Rough figures, taken from calculations and perturbed at random

{"formula": "4H-SiC", "sg": "P6_3mc, #186", "case": "Ge_Si-Si_C complex", "xc": "approximate DFT-HSE06", "remark": "Ge_Si–Si_C(+1) can rearrange into a lower defect; Ge_Si–Si_C(0) can rearrange into a lower defect", "E(+/0) - E_VBM [eV]": 0.25}
{"formula": "monoclinic HfO2", "sg": "P2_1/c, #14", "case": "Ca_Hf-v_O complex", "xc": "approximate DFT-HSE06", "E(0/-) - E_VBM [eV]": 4.07}